MnBe₂Zn₃Te₄Se₂ (-1 1 1) in P1, #1 by ML-r2SCAN+rVV10 => surface energy γ 0.50 J m⁻²